compound; method; remark; DC dielectric constant
melt-quenched amorphous aluminum magnesium oxide (Mg/(Al+Mg) = 0.15); ML-r2SCAN; a learned potential made the glass; 8.6